Estimates, from a fitted model

Columns: ML-estimated maximum zone-centre phonon frequency [cm⁻¹]; ML-estimated compression modulus [GPa]; ML-estimated thermal conductivity k [W/(m K)]
Lu3Cd3As2P3: 297, 70, 1.99
SrIr$_{0.15}$Pt$_{0.85}$S$_{3}$: 389, 52, 1.82
TaRbSi$_{3}$O$_{9}$ (space group No. 188): 1171, 81, 2.53
AlSe: 445, 30.1, 14.3
Ruddlesden–Popper Ti$_{3}$La$_{2}$Li$_{2}$O$_{10}$: 897, 129, 2.11
MgGdGeN$_{3}$: 774, 143, 5.5
Fe$_{2}$CdS$_{4}$: 379, 49.3, 4.02
TbAsS$_{4}$: 441, 45.1, 2.08
LiPC$_{2}$: 1661, 21.9, 8.0
Sr2ReHN4: 1894, 68, 3.04
C$_{2}$Li$_{2}$Pd: 1950, 53, 7.3
MnSbSe$_{3}$: 226, 33.9, 1.47
TiTe2S6: 439, 23.0, 1.27
AgLaSe$_{4}$: 227, 48.4, 0.80
LuRu6O17: 804, 155, 4.72
Cs2FePdI8: 218, 12.1, 0.50
EuKTe$_{2}$O$_{8}$ (space group No. 15): 824, 77, 3.18
WCdCa$_{2}$O$_{6}$: 809, 137, 2.35
SiBr$_{3.2}$I$_{0.8}$: 512, 8.3, 0.70
CrK$_{2}$O$_{6}$: 994, 27.0, 1.67
Rb$_{2}$C$_{2}$ (space group No. 71): 1820, 17.1, 2.15
AgRbI2: 121, 14.6, 0.329
SiTe$_{4}$Ni: 373, 36.3, 7.6
Pr1.9Tm0.1O3: 522, 133, 2.28